Estimates for ideal, clean interfaces

{"compound": "In(110)/P(010) interface", "method": "surrogate r2SCAN+rVV10", "remark": "this method failed a lab check: work of separation", "interfacial work of separation [J/m²]": 0.47}
{"compound": "Tl(0001)/ScRh3(111) interface", "method": "surrogate r2SCAN+rVV10", "interfacial work of separation [J/m²]": 2.21}
{"compound": "ScSi(001)/Nb3Pt(110) interface", "method": "surrogate r2SCAN+rVV10", "interfacial work of separation [J/m²]": 3.71}
{"compound": "LaH2(111)/NaBr(100) interface", "method": "surrogate r2SCAN+rVV10", "remark": "this method failed a lab check: work of separation", "interfacial work of separation [J/m²]": 0.37}
{"compound": "Ta3AlC2(0001)/InP(111)B interface", "method": "surrogate r2SCAN+rVV10", "remark": "this method failed a lab check: work of separation", "interfacial work of separation [J/m²]": 3.51}
{"compound": "C2/m In2Ge2O7(010) on R-3 SbI3(0001)", "method": "surrogate r2SCAN+rVV10", "interfacial work of separation [J/m²]": 0.38}
{"compound": "La4Ti3O12(0001)/AgInTe2(001) interface", "method": "surrogate r2SCAN+rVV10", "interfacial work of separation [J/m²]": 0.42}
{"compound": "RuAl(110)/BaS3(100) interface", "method": "surrogate r2SCAN+rVV10", "remark": "this method failed a lab check: work of separation", "interfacial work of separation [J/m²]": 2.29}